Estimates for ideal, clean interfaces

1. Ti3O(0001) [P-31c] on VH2(111) [Fm-3m]: estimated r2SCAN+rVV10 interface separation energy 4.2 J/m²
2. ZrGe(001) [Pnma] on La3TaO7(110) [Cmcm]: estimated r2SCAN+rVV10 (remark: this method failed a lab check: work of separation) interface separation energy 2.1 J/m²
3. Pt2B(0001) [P6_3/mmc] on MgB2(10-11) [P6/mmm]: estimated r2SCAN+rVV10 interface separation energy 3.3 J/m²
4. Pm-3m CoGa(110) on F-43m BAs(110): estimated r2SCAN+rVV10 (remark: this method failed a lab check: work of separation) interface separation energy 1.8 J/m²
5. Ce(001) on LaAlO3(10−14) (rhombohedral perovskite structure): estimated r2SCAN+rVV10 (remark: this method failed a lab check: a work of adhesion's change between two substrates) work of interfacial separation per unit area 2.1 J/m²
6. I-43d Cu15Si4(110) on Im-3m W(110): estimated r2SCAN+rVV10 interface separation energy 4.2 J/m²
7. La(0001) [P6_3/mmc] on NiAs(10-10) [P6_3/mmc]: estimated r2SCAN+rVV10 interface separation energy 2.9 J/m²
8. Pt3Sn(111) deposited on rutile-type SiO2(110): estimated r2SCAN+rVV10 (remark: this method failed a lab check: a work of adhesion's change between two substrates) work of interfacial separation per unit area 0.6 J/m²
9. Im-3m Ta(110) on Pnma Ca2Sn(100): estimated r2SCAN+rVV10 (remark: this method failed a lab check: work of separation) interface separation energy 1.6 J/m²
10. Pnma Ni2Si(100) on Fm-3m Th(100): estimated r2SCAN+rVV10 interface separation energy 3.9 J/m²
11. NbSi2(10-10) [P6_222] on Nb4O5(100) [P4_2/nmc]: estimated r2SCAN+rVV10 interface separation energy 4.2 J/m²
12. NdZn(100) [Pm-3m] on Be2C(111) [Fm-3m]: estimated r2SCAN+rVV10 (remark: this method failed a lab check: work of separation) interface separation energy 1.4 J/m²
13. Ru7B3(0001) [P6_3mc] on Fe(110) [Im-3m]: estimated r2SCAN+rVV10 interface separation energy 5 J/m²
14. BiO2(100) [C2/c] on GaN(11-20) [P6_3mc]: estimated r2SCAN+rVV10 interface separation energy 1.2 J/m²
15. Tl(0001) deposited on Mo2C(111): estimated r2SCAN+rVV10 (remark: this method has passed no lab check, and failed one on pairs that react) work of interfacial separation per unit area 1.9 J/m²
16. Pm-3m LaZn(110) on Cmcm CaAg(010): estimated r2SCAN+rVV10 interface separation energy 1.3 J/m²
17. KPrS2(10-14) [R-3m] on SrS(100) [Fm-3m]: estimated r2SCAN+rVV10 interface separation energy 0.9 J/m²
18. TiN(001) deposited on Y2SiO5(001): estimated r2SCAN+rVV10 (remark: this method failed a lab check: a work of adhesion's change between two substrates) work of interfacial separation per unit area 1 J/m²
19. VNi3(112) [I4/mmm] on Au(100) [Fm-3m]: estimated r2SCAN+rVV10 interface separation energy 3.5 J/m²
20. Pm-3m SrTiO3(100) on Fm-3m HoN(100): estimated r2SCAN+rVV10 interface separation energy 1.6 J/m²
21. TmIn3(100) [Pm-3m] on GeTe(100) [Fm-3m]: estimated r2SCAN+rVV10 (remark: this method failed a lab check: work of separation) interface separation energy 1.2 J/m²
22. Cr3C2(001) [Pnma] on ScPt3(100) [Pm-3m]: estimated r2SCAN+rVV10 interface separation energy 4.8 J/m²
23. ZnIn2Te4(100) [I-4] on CaO(100) [Fm-3m]: estimated r2SCAN+rVV10 interface separation energy 0.3 J/m²
24. Zn(0001) [P6_3/mmc] on Nb3Au(110) [Pm-3n]: estimated r2SCAN+rVV10 interface separation energy 3.4 J/m²